# A fitted model's guesses for real and hypothetical materials (not calculations)

Calculations on amorphous Hf-Sb-Ga-Se (21 at.% Sb, 13 at.% Ga and 8 at.% Se, balance Hf) with ML-r2SCAN with HSE06's shift (remark: a learned potential made the glass; this method failed a lab check) yield an estimated Tauc gap of 2.41 eV.

Calculations on amorphous niobium lanthanum hafnium oxide (Nb0.51La0.35Hf0.14O2.08) with ML-r2SCAN with HSE06's shift (remark: a learned potential made the glass; this method failed a lab check) yield an estimated Tauc gap of 4.52 eV.

With ML-r2SCAN with HSE06's shift, we obtain for amorphous titanium zinc niobium oxide (Ti0.76Zn0.12Nb0.12O1.94) (remark: a learned potential made the glass; this method failed a lab check) an estimated Tauc gap of 4.03 eV.

With ML-r2SCAN with HSE06's shift, we obtain for amorphous lead titanium oxide (Pb0.55Ti0.45O1.45) (remark: a learned potential made the glass; this method failed a lab check) an estimated Tauc gap of 3.42 eV.

Calculations on amorphous Ge22Ga15Al63 with ML-r2SCAN with HSE06's shift (remark: a learned potential made the glass; this method failed a lab check) yield an estimated Tauc gap of 1.62 eV.

With ML-r2SCAN with HSE06's shift, we obtain for amorphous Te-P-Se (28 at.% P and 17 at.% Se, balance Te) (remark: a learned potential made the glass; this method failed a lab check) an estimated Tauc gap of 0.71 eV.

With ML-r2SCAN with HSE06's shift, we obtain for amorphous tin aluminum oxide (Sn0.58Al0.42O1.79) (remark: a learned potential made the glass; this method failed a lab check) an estimated Tauc gap of 2.92 eV.

Calculations on amorphous Cu51Zn49 oxynitride with 26% N with ML-r2SCAN with HSE06's shift (remark: a learned potential made the glass; this method failed a lab check) yield an estimated Tauc gap of 2.32 eV.

With ML-r2SCAN with HSE06's shift, we obtain for amorphous gallium zinc silicon oxide (Ga0.63Zn0.21Si0.16O1.475) (remark: a learned potential made the glass; this method failed a lab check) an estimated Tauc gap of 3.49 eV.

With ML-r2SCAN with HSE06's shift, we obtain for amorphous hafnium silicon niobium oxide (Hf0.75Si0.19Nb0.06O2.03) (remark: a learned potential made the glass; this method failed a lab check) an estimated Tauc gap of 4.71 eV.

With ML-r2SCAN with HSE06's shift, we obtain for amorphous zinc tungsten germanium oxide (Zn0.68W0.22Ge0.1O1.54) (remark: a learned potential made the glass; this method failed a lab check) an estimated Tauc gap of 3.81 eV.

Calculations on amorphous S-Te-As-P (31 at.% Te, 22 at.% As and 11 at.% P, balance S) with ML-r2SCAN with HSE06's shift (remark: a learned potential made the glass; this method failed a lab check) yield an estimated Tauc gap of 1.02 eV.

Calculations on amorphous Zr59Ti41 oxide with ML-r2SCAN with HSE06's shift (remark: a learned potential made the glass; this method failed a lab check) yield an estimated Tauc gap of 4.28 eV.

With ML-r2SCAN with HSE06's shift, we obtain for amorphous Ir80Ti20 oxide (remark: a learned potential made the glass; this method failed a lab check) an estimated Tauc gap of 3.65 eV.

With ML-r2SCAN with HSE06's shift, we obtain for amorphous boron calcium oxide (B0.68Ca0.32O1.34) (remark: a learned potential made the glass; this method failed a lab check) an estimated Tauc gap of 6.87 eV.

With ML-r2SCAN with HSE06's shift, we obtain for amorphous Al31Y24Bi23Sr22 oxide (remark: a learned potential made the glass; this method failed a lab check) an estimated Tauc gap of 3.78 eV.